Surrogate-model predictions

Cu3TaSe4 (100)/ZnP2 (001) junction by ML-r2SCAN+rVV10 -> work of separation 0.6 J/m²